Surrogate-model predictions (not calculations).

We ran ML-r2SCAN+rVV10 on triclinic Cs2NaGa3Sb4(001) (space group P-1, No. 2) and found that its ionisation energy is 2.10 eV.
We ran ML-HSE06 hybrid DFT on Ra2AcO3Cl (space group Cc) and found that its estimated E_gap is 3.78 eV.
We ran ML-r2SCAN with HSE06's shift on Te90S10 glass (at.%) (remark: a learned potential made the glass; this method failed a lab check) and found that its estimated optical band gap (Tauc) is 0.48 eV.
We ran ML-HSE06 with spin–orbit coupling on GaSb/GaAs0.0625Sb0.9375 on In0.75Al0.25As(110) (remark: this method failed a lab check) and found that its hole barrier from GaSb into GaAs0.0625Sb0.9375 is 0.05 eV.
We ran ML-r2SCAN+D3 on As6Sb19Te24S51 glass (remark: a learned potential made the glass) and found that its formation energy per atom is -0.05 eV/atom.
We ran ML-r2SCAN with HSE06 band edges on the point defect O_i in rhombohedral Li6NpO6 (space group R-3m, No. 166) (at the allowed chemical potentials that minimize its formation energy) (remark: further charges may be stable) and found that its defect formation energy at mid-gap is 1.94 eV.
When the cubic MgRh2O4 (100)/hexagonal MoS2 (0001) interface is calculated with ML-r2SCAN+rVV10 (remark: this method failed a lab check), the interface separation energy is 0.77 J m-2.
We ran ML-r2SCAN+rVV10 with HSE06 band edges on Co(0001) on CaTiO3(001) (orthorhombic perovskite structure) and found that its n-SBH is 0.19 eV.
When NaPbAt3 (space group Imm2) is calculated with ML-r2SCAN+rVV10, the estimated E_gap is 1.97 eV.
When amorphous Zn71Sn25Fe4 oxide is calculated with ML-r2SCAN meta-GGA (remark: a learned potential made the glass), the static relative permittivity is 14.0.
We ran ML-r2SCAN meta-GGA on Ti8W2Ir (space group C2/m) and found that its plasma frequency is 2.57 eV.
When tetragonal Er4ZnIn3 (space group P4mm, No. 99) is calculated with ML-r2SCAN+rVV10, quasi-harmonic to first order, the mean linear thermal expansion coefficient at 300 K from r2SCAN is 12.9 ppm/°C.
We ran ML-r2SCAN meta-GGA on monoclinic TiMg5Hg (space group P21/m, No. 11) and found that its heat of formation is -0.04 eV/atom.
When the interface of ZnCdSe (6.25% Zn) with CdMgSe (56.25% Cd) (substrate: ZnS0.0625Te0.9375(001)) is calculated with ML-HSE06 with spin–orbit coupling (remark: this method failed a lab check), the electron barrier from Zn0.0625Cd0.9375Se into Cd0.5625Mg0.4375Se is 0.48 eV.
When the Au–Rb antisite pair in rhombohedral Rb3AuS2 (space group R-3c, No. 167) (charge: 0) is calculated with ML-r2SCAN+rVV10, the energy cost of swapping two nearby atoms is 2.47 eV.
When Hf0.75Al0.25O1.099N0.517 glass is calculated with ML-r2SCAN with HSE06's shift (remark: a learned potential made the glass; this method failed a lab check), the estimated optical band gap (Tauc) is 3.76 eV.
We ran ML-r2SCAN meta-GGA on orthorhombic CaLaY2Si2Pt10F5 (space group Pmm2, No. 25) and found that its estimated E_gap is 0.00 eV.
When Ni (111) on Li2O (111) is calculated with ML-r2SCAN+rVV10 with HSE06 band edges, the n-SBH is 5.03 eV.
When triclinic LiRa2AlS4 (space group P-1, No. 2) (at 300 kelvin) is calculated with ML-r2SCAN+rVV10, the isotopically pure lattice thermal conductivity is 1.02 W/m·K.
We ran ML-r2SCAN with HSE06 band edges on Se vacancy in Y2OSe2 (space group P21/c) (in the growth that favours it most) (remark: further charges may be stable) and found that its defect formation energy at mid-gap is 0.84 eV.
When triclinic Ca4ZrTh3Si4O20(11-2) (space group P-1, No. 2) is calculated with ML-r2SCAN meta-GGA, the ionisation energy is 6.30 eV.
When cubic Y2Ir2O7 (space group Fd-3m, No. 227) is calculated with ML-GGA-PBEsol, the estimated E_gap is 0.00 eV.
When Li3AlAs2 (space group Ibam) is calculated with ML-r2SCAN meta-GGA, the heat of formation is -0.78 eV/atom.
When amorphous Hf51Al28Si21 oxide is calculated with ML-r2SCAN meta-GGA (remark: a learned potential made the glass), the static relative permittivity is 12.2.
When triclinic Ba2Li2Gd2ZnS7 (space group P-1, No. 2) is calculated with ML-r2SCAN meta-GGA, the electron band mass is 0.77 mₑ.
When orthorhombic KAl3GeP2 (space group Pnnm, No. 58) (temperature: 300) is calculated with ML-r2SCAN meta-GGA, the Tr(κ_L)/3 of the isotopically pure material at 300 K (BTE, r2SCAN functional) is 6.1 W/m·K.
When PbHfO3/CaSnO3 on AgNbO3(001) is calculated with an ML model of a dielectric-dependent hybrid with spin–orbit coupling (remark: this method failed a lab check), the electron barrier from PbHfO3 into CaSnO3 is 0.29 eV.
We ran ML-r2SCAN meta-GGA on rhombohedral CaBi2Te4(01-12) (space group R-3m, No. 166) and found that its ionisation energy is 5.07 eV.
We ran ML-r2SCAN+rVV10 on (SiO2)0.667(B2O3)0.267(Y2O3)0.067 glass (remark: a learned potential made the glass) and found that its density is 2.44 g/cc.
We ran ML-HSE06 hybrid DFT on the (01-12) surface of Y16Zr15TiO56 (space group R-3m) (from the bulk band edges) and found that its ionisation energy is 6.36 eV.
When SrSnAu2Ga (space group I-4m2) is calculated with ML-r2SCAN meta-GGA, the plasma frequency is 5.53 eV.
When In2(CN2)3 (space group P6322) is calculated with ML-r2SCAN meta-GGA, the heat of formation is -0.04 eV/atom.